ML-r2SCAN+rVV10 predicts that BaSe₄SrTi (P2₁/m, No. 11) has a distance to the next conduction band of 0.11 eV.

ML-r²SCAN gives CrO₆Sc₂ (Aea2, No. 41) a distance to the next conduction band of 0.04 eV.

ML-r2SCAN+rVV10 gives ordered Mg₀.₅Cd₀.₅Te (R3m, No. 160) a distance to the next conduction band of 1.24 eV.

ML-r²SCAN predicts that La₄O₁₂Sn₃ (P1̄, No. 2) has a distance to the next conduction band of 1.12 eV.

ML-r²SCAN gives CaZnOS (Pnna) a distance to the next conduction band of 0.56 eV.

ML-r2SCAN+rVV10 predicts that C₁₀H₁₅As₅Cu₂ScI₂ (P1̄, No. 2) has a distance to the next conduction band of 0.11 eV.

ML-r2SCAN+rVV10 predicts that C₆H₆ClO₂PSn (P1̄, No. 2) has a distance to the next conduction band of 0.04 eV.

ML-r2SCAN+rVV10 gives C₆H₉O₉P₃ (P1̄, No. 2) a distance to the next conduction band of 0.13 eV.

ML-r²SCAN gives AlBaH₅ (Pna2₁, No. 33) a distance to the next conduction band of 0.24 eV.

ML-r2SCAN+rVV10 predicts that Sr3Ca6In2GaP9 (Pnma) has a distance to the next conduction band of 0.07 eV.

ML-r²SCAN gives Cd₂₈Ni₃Pd₃Se₃₈Sn₂ (P2/m, No. 10) a distance to the next conduction band of 0.14 eV.

ML-r2SCAN+rVV10 gives Br₄Cs₂F₂S (I4/mmm, No. 139) a distance to the next conduction band of 1.06 eV.

ML-r²SCAN gives CaMg₃N₄Si (I4₁/a, No. 88) a distance to the next conduction band of 0.56 eV.

ML-r2SCAN+rVV10 gives CuS₇SiTb₃ (P6₃, No. 173) a distance to the next conduction band of 0.57 eV.

ML-r2SCAN+rVV10 gives SrCuInSe3 (P21/m) a distance to the next conduction band of 0.56 eV.

ML-r2SCAN+rVV10 gives C₁₀H₈BrN₃O₄ (P2₁, No. 4) a distance to the next conduction band of 0.00 eV.

ML-r2SCAN+rVV10 predicts that BiLi₇Se₂ (Ibam, No. 72) has a distance to the next conduction band of 0.73 eV.

ML-r2SCAN+rVV10 predicts that ITeY (Pmmn, No. 59) has a distance to the next conduction band of 0.03 eV.

ML-r²SCAN gives BBaClI₄ (Pmn2₁, No. 31) a distance to the next conduction band of 0.06 eV.

ML-r2SCAN+rVV10 predicts that Mg₆N₂Te₃ (I4/mmm, No. 139) has a distance to the next conduction band of 0.40 eV.

ML-r2SCAN+rVV10 predicts that C₁₃H₉BI₂N₂O (Cc, No. 9) has a distance to the next conduction band of 0.03 eV.

ML-r²SCAN gives Al₃Na₅O₃₀Re₂Si₈ (Cm, No. 8) a distance to the next conduction band of 0.03 eV.

ML-r2SCAN+rVV10 gives NaNbOBr4 (C2) a distance to the next conduction band of 0.75 eV.

ML-r2SCAN+rVV10 predicts that Cd₂MgTe₃ (Pc, No. 7) has a distance to the next conduction band of 0.75 eV.

ML-r2SCAN+rVV10 predicts that Br₄Cs₂I₂Zr (I4/mmm, No. 139) has a distance to the next conduction band of 0.02 eV.

ML-r2SCAN+rVV10 predicts that Br₅FRb₂Ti (I4mm, No. 107) has a distance to the next conduction band of 0.39 eV.

ML-r²SCAN predicts that AgBaInS₅Si (Ima2, No. 46) has a distance to the next conduction band of 0.97 eV.

ML-r2SCAN+rVV10 gives C14H13As3O4S2 (P-1) a distance to the next conduction band of 0.09 eV.

ML-r2SCAN+rVV10 predicts that C24H20N2O12 (P-1) has a distance to the next conduction band of 0.24 eV.

ML-r²SCAN predicts that As₂Ca₂InLi₄S (P1̄, No. 2) has a distance to the next conduction band of 0.51 eV.

ML-r²SCAN gives AgAlSTe (C2/c, No. 15) a distance to the next conduction band of 0.71 eV.

ML-r²SCAN gives AuCdO₂ (P1̄, No. 2) a distance to the next conduction band of 1.79 eV.